crystal	symmetry	functional	result
Ca2PtCdO6	P21/c	ML-r2SCAN	lowest Drude plasma frequency 0.78 eV
P3Ge2	#147	ML-r2SCAN	cell volume per atom 21.9 Å3/atom